Rough figures, taken from calculations and perturbed at random.

Using approximate r2SCAN+rVV10, we find that the unrelaxed work of separation W<sub>sep</sub> for 1L-α-In<sub>2</sub>Se<sub>3</sub> (octahedral In down) on an Os (10-10) electrode (remark: the sheet didn't stay whole) is about 4.11 J m-2.
Approximate r2SCAN with hybrid band edges ΔE<sub>c</sub> (Ho<sub>0.7</sub>Si<sub>0.3</sub>O<sub>1.41</sub>N<sub>0.16</sub> relative to Ge) for a-Ho<sub>0.7</sub>Si<sub>0.3</sub>O<sub>1.41</sub>N<sub>0.16</sub> in contact with Ge (remark: a learned potential made the glass; this method failed its lab check; 4f levels left out): about 2.77 eV.
The approximate r²SCAN lowest calculated energy vs. the NN pair (charge -3, separation 4.31 Å) for a F–vacancy defect pair (F<sub>O</sub>–V<sub>Zr</sub>) in monoclinic ZrO<sub>2</sub> (P2<sub>1</sub>/c) (remark: F_O–v_Zr can rearrange into a lower defect) is 1.0 eV.
The approximate r2SCAN+rVV10 with HSE06 band edges data give the barrier height for electrons going from BiOBr to BiBrTe for 1L-BiBrTe/1L-BiOBr as 0.60 eV.
Density functional theory with approximate r²SCAN puts the migration energy along at least the [0 0 1] direction for C hopping between interstitial positions in zinc-blende BAs (q = -2) at about 1.66 eV.
Approximate r2SCAN+rVV10 with HSE06 band edges predicts the barrier height for electrons going from SnSe<sub>2</sub> to MgCl<sub>2</sub> for 1L-MgCl<sub>2</sub>/1L-SnSe<sub>2</sub> to be 3.17 eV.
For Pt hopping between interstitial positions in hexagonal La<sub>2</sub>O<sub>3</sub> (q = +2), we find the approximate r²SCAN upper limit of the migration energy for three-dimensional diffusion to be about 3.59 eV.
At the approximate HSE06 level, the metastable (0/1+) charge transition level above the VBM for a Ga–vacancy defect pair (Ga<sub>Zn</sub>–V<sub>Zn</sub>) in monoclinic InGaZnO<sub>4</sub> (P2/m, ordered alloy structure) is 0.7 eV.
The approximate r²SCAN data give the lowest calculated energy vs. the NN pair (charge -2, separation 4.34 Å) for a Be–Be defect pair (Be<sub>Ga</sub>–Be<sub>Ga</sub>) in beta-Ga<sub>2</sub>O<sub>3</sub> (C2/m) as -0.25 eV.
Here the p-type barrier height for a Ti<sub>5</sub>Si<sub>3</sub> contact to ZnTe (110) (remark: this method failed a lab check: a barrier's change between two contacts on one III–V crystal; this method failed a lab check: a barrier's change between two nitrides or other such compounds on Si or Ge) is given by approximate r2SCAN with HSE06 band edges as about 1.0 eV.
With the approximate r2SCAN+rVV10 with HSE06 band edges functional, the barrier height for electrons going from BiOBr to BiTeBr for BiTeBr on BiOBr works out to -0.4 eV.
Estimated (0/2+) charge transition level above the VBM for a C–H defect pair (C<sub>Ga</sub>–H<sub>i</sub>) in GaN (approximate r²SCAN): about 1.6 eV.
The impurity segregation energy from the bulk for a-Ti<sub>0.33</sub>Si<sub>0.67</sub>/Si (contact sample 3, dopant: As_Si, plane 4, site 1, NN: 4 Si), according to approximate r2SCAN (Ansatz, on VASP's structure, k points: 4), is -0.32 eV.
For a TiN contact to AlP (110) (remark: this method failed a lab check: a barrier's change between two contacts on one III–V crystal; this method failed a lab check: a barrier's change between two nitrides or other such compounds on Si or Ge), approximate r2SCAN with HSE06 band edges gives the n-type barrier height as 0.5 eV.
[approximate r²SCAN] The segregation energy from bulk In<sub>0.25</sub>Ga<sub>0.75</sub>N for Bi incorporated on the N sublattice at the In<sub>0.25</sub>Ga<sub>0.75</sub>N-on-GaN(0001) interface (0.95×10¹⁴/cm²) is 0.0 eV.
According to approximate r2SCAN+rVV10 with HSE06 band edges, the barrier height for holes going from BN to Te<sub>4</sub>O<sub>9</sub> for BN (0001) [P6<sub>3</sub>/mmc] deposited on Te<sub>4</sub>O<sub>9</sub> (0001) [R-3] equals about 0.29 eV.
Checked the approximate r²SCAN 3D migration barrier for Ru hopping between interstitial positions in 3C-SiC (q = +2) and got about 2.80 eV.
Property: lowest calculated energy vs. the NN pair (charge 0, separation 3.38 Å); system: a F–N defect pair (F<sub>O</sub>–N<sub>O</sub>) in tetragonal ZrSiO<sub>4</sub> (I4<sub>1</sub>/amd); approximate r²SCAN value: about 0.30 eV.
